These calculated values have been blurred a little, so none is exact

Formula & System & Method & Stabilization energy of the pair in Nb_Hf(+1) + Sc_Hf(0) → Nb_Hf–Sc_Hf(+1) [eV] \\
\hline
m-HfO2 & Nb_Hf-Sc_Hf pair & approximate HSE06 & 0.18 \\